| Formula | Space group | Method | Electron mass (along c) [m_e] |
|---|---|---|---|
| CsKPbF6 | P312 | ML-r²SCAN | 1.39 |
| rhombohedral TlLiRb2Cl6 | R3, rhombohedral | ML-r²SCAN | 0.93 |